Machine-learning estimates, not calculations

SiC in F-43m, Nb migration by the vacancy mechanism, 3C, on C's site, paired with a vacancy of C, charge 0 by estimated DFT (r2SCAN) -> migration barrier 5.7 eV
zinc-blende boron arsenide, migration of the antimony interstitial, -1 charge state by ML-DFT (r2SCAN) -> migration barrier 1.49 eV
tetragonal zirconium dioxide, migration of the Al_Zr–V_Zr pair, -5 charge state by estimated DFT (r2SCAN) -> migration barrier 2.63 eV
rhombohedral LAO, migration of the tantalum interstitial, +3 charge state by ML-DFT (r2SCAN) -> migration barrier 2.04 eV
rutile titania, migration of the silicon interstitial, neutral by ML-predicted DFT (r2SCAN) -> migration barrier 0.89 eV